1. YNi3 deposited on 3C-SiC(100): ML-r2SCAN with HSE06 band edges (remark: this method failed a lab check) electron Schottky barrier 0.5 eV
2. P42/mnm zinc fluoride (100)/Imma zinc orthostannate (001) [spinel (100)]: ML-r2SCAN+rVV10 with HSE06 band edges Ev(ZnF2) - Ev(Zn2SnO4) -2.1 eV
3. R-3m RbHoS2(0001)/Pm-3m strontium titanate (100) interface: ML-r2SCAN+rVV10 (remark: this method failed a lab check) separation work 0.3 J/m^2
4. AuCdO2 (space group R-3m, #166): ML-r²SCAN shear modulus 23 GPa
5. R-3m bismuth(01-12) contact to P-3m1 Ba5Ta4S15(0001): ML-r2SCAN+rVV10 with HSE06 band edges (remark: this method failed a lab check) electron Schottky barrier 0.2 eV
6. RaPd4S5 (space group Immm): ML-r2SCAN and r2SCAN+rVV10 high-frequency relative permittivity 11
7. SrLaInO4 (space group Pca21, #29), Mg-for-La substitution: ML-r2SCAN with HSE06 band edges (remark: further charges may be stable) (-/0) level relative to the valence band maximum 0.9 eV
8. Ca3MgNiO5 (space group P1, #1): ML-r²SCAN formation enthalpy -2.7 eV atom⁻¹